According to ML-r2SCAN meta-GGA, Sc17TiAg3 (P4/mmm, #123) has a bulk modulus B_0 of 62 GPa.
At the ML-r2SCAN+U level, Sc2VO5 (Pnma) shows a bulk modulus B_0 of 178 GPa.
At the ML-r2SCAN meta-GGA level, Hf3Mn2Zn (P4/mmm, #123) shows a bulk modulus B_0 of 104 GPa.
At the ML-GGA-PBEsol level, La2YSiGe3Rh4Au5 (P-4m2, #115) shows a bulk modulus B_0 of 135 GPa.